Machine-learning estimates, not calculations

estimated r2SCAN+rVV10 gives Pnma TiSi(001) on P63/mmc GaS(0001) (remark: this method failed a lab check: work of separation) an interface separation energy of 0.8 J/m^2. estimated r2SCAN+rVV10 gives tetragonal Hf₂Ge(101) grown on hcp Tl(101̄1) an interface separation energy of 1.6 J/m^2. estimated r2SCAN+rVV10 predicts that Cmcm Hf3AlN(001) on Pm-3m NdCd(110) has an interface separation energy of 2.5 J/m^2. estimated r2SCAN+rVV10 gives TaN-terminated tungsten carbide-type TaN(101̄1) with a Ni(111) overlayer (remark: this method has passed no lab check, and failed one on pairs that react) a work of interfacial separation per unit area of 3.9 J/m^2. estimated r2SCAN+rVV10 predicts that Ga(010) on ReO3(110) (rhenium trioxide structure) (remark: this method has passed no lab check, and failed one on pairs that react) has a work of interfacial separation per unit area of 1 J/m^2. estimated r2SCAN+rVV10 predicts that Fm-3m Pd(111) on P63/mmc Zn(0001) has an interface separation energy of 3.2 J/m^2. estimated r2SCAN+rVV10 predicts that I4/mmm BaO2(001) on I-43m Ca4Al6O13(100) has an interface separation energy of 1 J/m^2. estimated r2SCAN+rVV10 predicts that tetragonal BaCu₂O₂(100) grown on orthorhombic RbO(011) has an interface separation energy of 0.4 J/m^2. estimated r2SCAN+rVV10 gives MoB₂(101̄4) with a CuPd(110) overlayer (remark: this method has passed no lab check, and failed one on pairs that react) a work of interfacial separation per unit area of 3.4 J/m^2. estimated r2SCAN+rVV10 gives I41md NbAs(001) on P6/mmm ScB2(0001) an interface separation energy of 5.2 J/m^2. estimated r2SCAN+rVV10 predicts that orthorhombic K₂Se₃(010) grown on rock-salt CdO(100) has an interface separation energy of 0.6 J/m^2. estimated r2SCAN+rVV10 predicts that I4/mmm TiAl3(101) on Pmn21 Cu2CdSiS4(010) (remark: this method failed a lab check: work of separation) has an interface separation energy of 1.7 J/m^2. estimated r2SCAN+rVV10 predicts that cubic RhSi(100) grown on cubic Laves phase PrPt₂(110) has an interface separation energy of 3.2 J/m^2. estimated r2SCAN+rVV10 gives Fm-3m HfN(100) on Pm-3m YPd3(110) an interface separation energy of 2.8 J/m^2. estimated r2SCAN+rVV10 gives P213 PtAl(111) on P63/mmc Re(0001) an interface separation energy of 3.7 J/m^2. estimated r2SCAN+rVV10 gives RuB₂(210) with an Os(0001) overlayer (remark: this method has passed no lab check, and failed one on pairs that react) a work of interfacial separation per unit area of 4.2 J/m^2.